Learned estimates of DFT results for real and hypothetical materials.

| Compound | Symmetry | Functional | Remark | Maximum zone-center phonon frequency (no LO-TO splitting) [1/cm] |
|---|---|---|---|---|
| ZrH2S | No. 160 | ML-r2SCANh | without LO-TO splitting | 1356 |
| Ag3Ga2AlSe6 | No. 82 | ML-DFT-r2SCAN | without LO-TO splitting | 342 |
| BaZn3(BO3)2F2 | No. 147 | ML-DFT-r2SCAN | without LO-TO splitting | 1248 |
| K5Sb2H24AuC21O11 | Pbam | ML-r2SCAN+rVV10 | without LO-TO splitting | 3497 |
| Ba2Sr4Ce3S12 | Immm | ML-r2SCAN+rVV10 | without LO-TO splitting | 327 |
| In8Al24SbP31 | R3m | ML-r2SCAN+rVV10 | without LO-TO splitting | 467 |
| SrMg14VO16 | No. 47 | ML-r2SCAN+U | without LO-TO splitting | 690 |
| LiC5H3O2S4·2H2O | No. 1 | ML-r2SCAN+rVV10 | without LO-TO splitting | 3402 |
| HoMoO4F | C2/m | ML-DFT-r2SCAN | without LO-TO splitting | 980 |
| KNaS2 | No. 12 | ML-r2SCAN+rVV10 | without LO-TO splitting | 455 |
| C7H9NO2 | No. 2 | ML-r2SCAN+rVV10 | without LO-TO splitting | 3221 |
| MoSiC2 | R3m | ML-DFT-r2SCAN | without LO-TO splitting | 859 |
| Ba16Hf8S35 | No. 5 | ML-r2SCAN+rVV10 | without LO-TO splitting | 451 |
| Pb2Au4O8(O2) | C2/m | ML-r2SCAN+rVV10 | without LO-TO splitting | 691 |
| GdHf6NbO16 | No. 1 | ML-DFT-r2SCAN | without LO-TO splitting | 796 |
| YUAl4Br16 | No. 15 | ML-r2SCAN+U+rVV10 | without LO-TO splitting | 451 |
| La4ZrScGaPS4 | P1 | ML-r2SCAN+rVV10 | without LO-TO splitting | 324 |
| KLa2GaC2O9 | No. 2 | ML-DFT-r2SCAN | without LO-TO splitting | 1486 |
| Sb(SeO3)Cl | No. 62 | ML-DFT-r2SCAN | without LO-TO splitting | 849 |
| NaBa2C6S2 | No. 164 | ML-DFT-r2SCAN | without LO-TO splitting | 1380 |
| KSbSeS | No. 11 | ML-r2SCAN+rVV10 | without LO-TO splitting | 315 |
| Sr2BiPaO6 | P21/c | ML-r2SCANh | without LO-TO splitting | 674 |
| Rb4Pd3Pt6Pb2Se6 | R-3m | ML-DFT-r2SCAN | without LO-TO splitting | 240 |
| SrNiGeO4 | No. 62 | ML-r2SCAN+U | without LO-TO splitting | 812 |